| formula | space group | case | functional | remark | result |
|---|---|---|---|---|---|
| CsYCu₂OI₄ | Pmma | - | ML-DFT (r2SCAN) | - | formation energy -1.44 eV/atom |
| Sr3Ga3Si2 | Cmcm | - | ML-DFT (r2SCAN) | - | estimated Eg 0.00 eV |
| Hf2TaO2N3 | Cmcm | Zr on Hf's site | an ML model of the study of a defect (r2SCAN, against HSE06's band edges) | further charges may be stable | ΔEf of the defect at midgap under optimal growth conditions for its formation 0.48 eV |
| cubic boron arsenide (100) covered by hexagonal Zr₅Al₃C(101̄0) | - | - | ML-r2SCAN+rVV10 | this method failed a lab check | work of separation 2.76 J m⁻² |